# Learned estimates of DFT results for materials that may not exist (not first-principles results)

## Ni2Ga3BeDy9Se21 [P1], T = 300 K
ML-r²SCAN results
isotopically pure lattice thermal conductivity: 0.79 W/m·K

## CaSiGeS5 [C2], T = 300 K
ML-r2SCAN+rVV10 results
isotopically pure lattice thermal conductivity: 0.86 W/m·K

## CaSrBaAs2 [P-1], T = 300 K
ML-r2SCAN+rVV10 results
isotopically pure lattice thermal conductivity: 1.08 W/m·K

## AgSbSeO2F6 [P21/c], T = 300 K
ML-r²SCAN results
isotopically pure lattice thermal conductivity: 0.57 W/m·K

## Na3Ba2GeSb7 [Pnnm], temperature: 300
ML-r²SCAN results
average lattice thermal conductivity κL at 300 K without isotope scattering (Boltzmann transport equation, r2SCAN): 0.55 W/m·K

## C4H8ClNO2S [P21/c], T = 300 K
ML-r²SCAN results
isotopically pure lattice thermal conductivity: 1.19 W/m·K

## Cd2CaSb2 [P-3m1], T = 300 K
ML-r2SCAN+rVV10 results
isotopically pure lattice thermal conductivity: 1.97 W/m·K

## Rh2Zn3GeO8 [C2/m], T = 300 K
ML-r²SCAN results
isotopically pure lattice thermal conductivity: 28.9 W/m·K

## AgAlS2 [I-42d]
ML-r2SCAN+rVV10 results
average lattice thermal conductivity κL at 300 K without isotope scattering (Boltzmann transport equation, r2SCAN): 1.06 W/m·K

## Cd2ZnF6 [Cmmm], temperature: 300
ML-r²SCAN results
average lattice thermal conductivity κL at 300 K without isotope scattering (Boltzmann transport equation, r2SCAN): 3.7 W/m·K

## YAl7V24O72 [P-1], at 300 K
ML-r²SCAN results
isotopically pure lattice thermal conductivity: 2.10 W/m·K

## Ni3TeO6-type ScMn2SbO6, T = 300 K
ML-r2SCAN+U results
isotopically pure lattice thermal conductivity: 7.2 W/m·K

## ErSI [Pmmn], T = 300 K
ML-r2SCAN+rVV10 results
isotopically pure lattice thermal conductivity: 2.71 W/m·K

## WSnCu6S8 [F-43m], T = 300 K
ML-r²SCAN results
isotopically pure lattice thermal conductivity: 6.3 W/m·K

## Zn4NaRb3As4 [P31m]
ML-r2SCAN+rVV10 results
average lattice thermal conductivity κL at 300 K without isotope scattering (Boltzmann transport equation, r2SCAN): 2.10 W/m·K

## ErAcO4 [Cm], temperature: 300
ML-r²SCAN results
average lattice thermal conductivity κL at 300 K without isotope scattering (Boltzmann transport equation, r2SCAN): 9.7 W/m·K

## ordered Mg0.25Zn0.75Se [P4mm]
ML-r2SCAN+rVV10 results
average lattice thermal conductivity κL at 300 K without isotope scattering (Boltzmann transport equation, r2SCAN): 12.5 W/m·K

## MnCu2GeTe4 [I-42m]
ML-r²SCAN results
average lattice thermal conductivity κL at 300 K without isotope scattering (Boltzmann transport equation, r2SCAN): 6.2 W/m·K

## Al2ZnSiN4 [Pmn21], temperature: 300
ML-r²SCAN results
average lattice thermal conductivity κL at 300 K without isotope scattering (Boltzmann transport equation, r2SCAN): 75 W/m·K

## GaZn2GdAs2O2 [P4/nmm]
ML-r²SCAN results
average lattice thermal conductivity κL at 300 K without isotope scattering (Boltzmann transport equation, r2SCAN): 5.6 W/m·K

## BeSiP2 [P321]
ML-r2SCAN+rVV10 results
average lattice thermal conductivity κL at 300 K without isotope scattering (Boltzmann transport equation, r2SCAN): 77 W/m·K

## CdMn2Ca2Se5 [C2/c]
ML-r²SCAN results
average lattice thermal conductivity κL at 300 K without isotope scattering (Boltzmann transport equation, r2SCAN): 1.23 W/m·K

## P2H6C6IN3 [Pna21]
ML-r²SCAN results
average lattice thermal conductivity κL at 300 K without isotope scattering (Boltzmann transport equation, r2SCAN): 1.28 W/m·K

## AgHP2O6 [P21]
ML-r²SCAN results
average lattice thermal conductivity κL at 300 K without isotope scattering (Boltzmann transport equation, r2SCAN): 1.10 W/m·K

## Y2BaSi3O10 [P-1]
ML-r²SCAN results
average lattice thermal conductivity κL at 300 K without isotope scattering (Boltzmann transport equation, r2SCAN): 2.84 W/m·K

## Cu2ZnAl3PS6 [Cc]
ML-r2SCAN+rVV10 results
average lattice thermal conductivity κL at 300 K without isotope scattering (Boltzmann transport equation, r2SCAN): 6.9 W/m·K

## Mg2SeO [R3m]
ML-r²SCAN results
average lattice thermal conductivity κL at 300 K without isotope scattering (Boltzmann transport equation, r2SCAN): 16.2 W/m·K

## argyrodite-type TaAg7S6 [Pc], T = 300 K
ML-r²SCAN results
isotopically pure lattice thermal conductivity: 0.280 W/m·K

## MoZnBa2O6 [I4/m]
ML-r²SCAN results
average lattice thermal conductivity κL at 300 K without isotope scattering (Boltzmann transport equation, r2SCAN): 2.51 W/m·K

## NaLiO [R-3]
ML-r²SCAN results
average lattice thermal conductivity κL at 300 K without isotope scattering (Boltzmann transport equation, r2SCAN): 5.6 W/m·K

## UTl2F7 [C2/c], T = 300 K
ML-r2SCAN+U results
isotopically pure lattice thermal conductivity: 0.58 W/m·K

## BaLaTlTe3 [Pnma]
ML-r2SCAN+rVV10 results
average lattice thermal conductivity κL at 300 K without isotope scattering (Boltzmann transport equation, r2SCAN): 0.64 W/m·K